Predictions of a model fitted to DFT for possibly hypothetical materials (not simulated directly):

| crystal | symmetry | functional | formation enthalpy [eV/atom] |
|---|---|---|---|
| FrCr5Se8 | C2/m | ML-r²SCAN+rVV10 | -0.94 |
| Nb3V2W3 | #71 | ML-r2SCAN | -0.02 |